Predictions of a model fitted to DFT for materials that may not exist (not simulated directly)

With ML-DFT (r2SCAN), we obtain for the LuTaPd4(11-24) surface [P6/mmm] a surface energy γ of 1.73 J/m².

Calculations on Sb2TeSeS [P63] with ML-r2SCAN+rVV10 yield an electron effective mass m* of 0.259 m0.

With ML-DFT (r2SCAN), we obtain for Ta12Ti2CrSi9 [P4/mmm] a predicted energy band gap of 0.00 eV.

Calculations on SnTiO4 [Pmc2_1] with ML-r2SCAN+U, with HSE06's ε∞ yield a static dielectric constant of 27.2.

With ML-hybrid DFT (HSE06), we obtain for the Ba2ZnSi2O7(201) surface [P-42_1m] (from the bulk band edges) a valence band maximum below the vacuum level of 7.03 eV.

Calculations on the Ta3Fe5Mo4(221) surface [C2/m] with ML-DFT (r2SCAN) yield an electron work function of 4.33 eV.

With ML-DFT (r2SCAN), we obtain for an amorphous SiO2/HfO2 stack with a layer of phosphorus oxide at a cation areal density of 3.6×10¹⁴ cm⁻² (remark: a learned potential made the glass; this method failed a lab check; the HfO2 is largely crystalline) a Vt shift of -0.478 V.

With an ML model of a dielectric-dependent hybrid with spin–orbit coupling, we obtain for the BiAlxLu1−xO3 (x = 0.75)/LaScO3 heterojunction (substrate: SrHfO3(001)) (remark: this method failed a lab check) a conduction-band offset (LaScO3 minus BiAl0.75Lu0.25O3) of 2.53 eV.

With ML-r2SCAN+rVV10, we obtain for CaLaPSi [R3m] a shear modulus of elasticity of 35.2 GPa.

With ML-r2SCAN with HSE06 band edges, we obtain for W on Ta's site in LiTaO3 [R3c] (remark: further charges may be stable) a (+/0) donor level above the valence band of 4.20 eV.

Calculations on Ba5FBi2O [P4/mmm] with ML-r2SCAN+rVV10 yield a predicted energy band gap of 0.00 eV.

With ML-DFT (r2SCAN), we obtain for Zr5MnPt3 [P-62m] an E_f of -0.79 eV/atom.

With an ML model of a dielectric-dependent hybrid with spin–orbit coupling, we obtain for the SrZrO3/PbHfO3 heterojunction (substrate: PbHf0.75Sn0.25O3(001)) (remark: this method failed a lab check) a conduction-band offset (PbHfO3 minus SrZrO3) of -1.15 eV.

With ML-r2SCAN+rVV10 with HSE06 band edges, we obtain for Pnma Ir2Si(010) on Pmn21 AgCd2GaS4(100) (remark: this method failed a lab check) an n-type barrier height of 0.56 eV.

With ML-r2SCAN+rVV10 with HSE06 band edges, we obtain for the Pbcn Mo2C (010)/Fm-3m MgSe (100) interface (remark: this method failed a lab check) an n-type barrier height of 0.45 eV.

With ML-DFT (r2SCAN), we obtain for the CsVWO6(101) surface [Imma] a surface energy γ of 0.59 J/m².

With ML-DFT (r2SCAN), we obtain for a-Y-Lu-O-N (cation ratio Y:Lu = 74:26, N/(N+O) = 0.12) (remark: a learned potential made the glass) a static relative permittivity εr of 18.6.

Calculations on Co3CuS4 [P-43m] with ML-DFT (r2SCAN) yield a predicted energy band gap of 0.04 eV.

Calculations on Y (0001)/baddeleyite-structured ZrO2 (−111) with ML-r2SCAN+rVV10 (remark: this method failed a lab check) yield a work of separation (WoS) of 2.13 J/m².

With ML-hybrid DFT (HSE06), we obtain for a vacant lithium site in CsLi2AcBi2 [P-3m1] (remark: further charges may be stable) a (+/0) donor level above the valence band of 0.01 eV.

Calculations on Sr8Hf3C2N12 [Imma] with ML-DFT (r2SCAN) yield an electron effective mass m* of 0.64 m0.

Calculations on amorphous Si57La22Al21 oxynitride with 10% N with ML-DFT (r2SCAN) (remark: a learned potential made the glass) yield a per-atom formation energy of -2.94 eV/atom.

Calculations on the hydrogen interstitial in BaAu2P4 [Fddd] with ML-hybrid DFT (HSE06) (remark: further charges may be stable) yield a (+/0) donor level above the valence band of 0.65 eV.

Calculations on a-SiTeBOx (Si:Te:B = 58:34:8) with ML-r2SCAN+rVV10 (remark: a learned potential made the glass) yield a gravimetric density of 3.54 g cm⁻³.

Calculations on a-LaSrSiOx (La:Sr:Si = 53:28:19) with ML-r2SCAN+rVV10 (remark: a learned potential made the glass) yield a Young's modulus E of 69 GPa.

With ML-DFT (r2SCAN), we obtain for the BaGdCl5(110) surface [C2/c] a surface energy γ of 0.26 J/m².

With ML-r2SCAN+rVV10, we obtain for amorphous In70Zn21Al9 oxide (remark: a learned potential made the glass) a Young's modulus E of 107 GPa.

Calculations on P4/nmm SnO (001) covered by Pa-3 MgSe2 (100) with ML-r2SCAN+rVV10 (remark: this method failed a lab check) yield a work of interfacial separation of 0.34 J/m².

With ML-DFT (r2SCAN), we obtain for InSn2HBr8 [Pmm2] a high-frequency dielectric constant ε∞ of 4.35.

Calculations on a nitrogen substitutional on selenium in CaSc2Se4 [R-3m] (growth conditions giving the lowest defect formation energy) with ML-r2SCAN+rVV10 with HSE06 band edges (remark: further charges may be stable) yield a formation energy (EF = Eg/2) of 1.26 eV.

With ML-DFT (r2SCAN), we obtain for Mg3Fe3Co5P17 [C2/c] a predicted energy band gap of 0.05 eV.

Calculations on Sn7Te10 [R-3m] with ML-r2SCAN+rVV10 yield a predicted energy band gap of 0.00 eV.